Estimates for ideal, clean interfaces

| Formula | Functional | Remark | Work of separation [J/m²] |
|---|---|---|---|
| Cu2ZnGeTe4 (100) covered by Ba2MgWO6 (100) | ML-estimated r2SCAN+rVV10 | - | 0.49 |
| YH2 (111) covered by NbTe2 (20-1) | ML-estimated r2SCAN+rVV10 | - | 1.5 |
| orthorhombic CaSnO3 (001) covered by CuInS2 (110) | ML-estimated r2SCAN+rVV10 | - | 1.23 |
| Pnma Sr2Sn(100) on I-42m NiSi3P4(100) | ML-estimated r2SCAN+rVV10 | - | 1.63 |
| TiAl3 (001) covered by Ta2Si (101) | ML-estimated r2SCAN+rVV10 | - | 3.8 |
| Fd-3m LaNi2(110) on R-3m RbSmSe2(10-14) | ML-estimated r2SCAN+rVV10 | this method failed a lab check: work of separation | 1.12 |
| Fm-3m Ag(100) on P63/mmc Ru(10-10) | ML-estimated r2SCAN+rVV10 | - | 2.88 |
| TaIr3 (100) covered by Lu (10-10) | ML-estimated r2SCAN+rVV10 | - | 5.38 |
| Pnma Ni2Si(001) on Pm-3m ScAl3(111) | ML-estimated r2SCAN+rVV10 | - | 3.35 |
| K2SiF6 (111) covered by SiO2 (101) (I-42d) | ML-estimated r2SCAN+rVV10 | - | 0.25 |
| LuRh2 (100) covered by Nb3Se4 (10-10) | ML-estimated r2SCAN+rVV10 | - | 2.07 |
| Cs (110) covered by Ca (111) | ML-estimated r2SCAN+rVV10 | - | 0.36 |
| cubic CsPbBr3 (100) covered by Ti2C (100) | ML-estimated r2SCAN+rVV10 | this method failed a lab check: work of separation | 1.32 |
| P-3m1 Ag2F(10-10) on P-4m2 HgCdTe2(001) [zincblende (100)] | ML-estimated r2SCAN+rVV10 | this method failed a lab check: work of separation | 0.65 |
| NdPt2 (100) covered by AuSn (10-10) | ML-estimated r2SCAN+rVV10 | - | 2.46 |
| NaF (100) covered by Mg2Si (110) | ML-estimated r2SCAN+rVV10 | - | 0.47 |
| Fd-3m LuIr2(111) on P-3m1 Pd3P2S8(0001) | ML-estimated r2SCAN+rVV10 | this method failed a lab check: work of separation | 1.7 |
| Nd2O3 (0001) covered by Ba2ZnAs2 (110) | ML-estimated r2SCAN+rVV10 | - | 0.52 |
| R3m NiS(11-20) on Cmcm SnSe(010) | ML-estimated r2SCAN+rVV10 | this method failed a lab check: work of separation | 0.53 |
| Cr3C (011) covered by Zr (10-10) | ML-estimated r2SCAN+rVV10 | - | 4.46 |
| SrSn (001) covered by Ir3Si4 (100) | ML-estimated r2SCAN+rVV10 | - | 1.81 |
| Ti2Se (100) covered by TiAl (101) | ML-estimated r2SCAN+rVV10 | - | 2.89 |
| BaSnO3 (110) covered by Ag (100) | ML-estimated r2SCAN+rVV10 | this method failed a lab check: work of separation | 1.12 |
| InGaSb2 (001) [zincblende (100)] covered by MgAg (110) | ML-estimated r2SCAN+rVV10 | this method failed a lab check: work of separation | 1.11 |
| SrS2 (112) covered by RuO2 (100) | ML-estimated r2SCAN+rVV10 | this method failed a lab check: work of separation | 1.12 |
| P4/mbm Nb3B2(110) on Fm-3m Ca(110) | ML-estimated r2SCAN+rVV10 | - | 2.4 |
| ScSb (100) covered by Ag (111) | ML-estimated r2SCAN+rVV10 | - | 1.33 |
| Pnma ZrGe(010) on P-3m1 SrMg2As2(10-11) | ML-estimated r2SCAN+rVV10 | this method failed a lab check: work of separation | 1.54 |
| SrMg (100) covered by SrRuO3 (010) | ML-estimated r2SCAN+rVV10 | - | 3.84 |
| Cu3NbSe4 (100) covered by NdOBr (001) | ML-estimated r2SCAN+rVV10 | - | 0.48 |
| Tl (10-10) covered by La10Si8O3 (10-10) | ML-estimated r2SCAN+rVV10 | - | 1.32 |
| PtSn2 (111) covered by Nb (110) | ML-estimated r2SCAN+rVV10 | - | 2.44 |